Machine-learning estimates for materials that may not exist (not calculations):

1. monoclinic Hg₂MgAgCl₈ in C2/m: ML-r2SCAN+U E_f -1.05 eV/atom